Machine-learning estimates, not calculations

Task: estimate the surrogate r2SCAN result for Cu on the Si site paired with a Si vacancy [-2] in SiC (space group F-43m) (3C).
Answer: hopping barrier for long-range diffusion 3.59 eV

Q: What does ML-predicted r2SCAN give for interstitially diffusing F with charge -1 in GaSb (zinc-blende)?
A: The migration energy is 0.93 eV.